Estimates, from a fitted model

For each compound: ML-estimated a lattice parameter [ångströms]; ML-estimated bulk modulus [GPa]; ML-estimated θ_D [K]
Zn0.5Cd0.5Sc2Se4 (Fd-3m) | 11.6 71 249
Bi1 Nd1 S1 (P4/nmm) | 4.18 69 209
Ag3 C1 (Pm-3m) | 4.00 100 222
B2 O12 Rb3 Ta3 (P-62m) | 9.7 143 404
Ge3 N1 P4 (I-42m) | 7.7 59 376
Pr2OsH6 (Fm-3m) | 6.7 80 338
Sm1 Zn11 (I41/amd) | 10.1 85 354
Nb3Rh0.47Au0.53 (Pm-3n) | 5.29 213 313